a-Si0.72Al0.28O0.74N0.74 | ML-r²SCAN+rVV10 (remark: a learned potential made the glass) | formation energy -2.0 eV atom⁻¹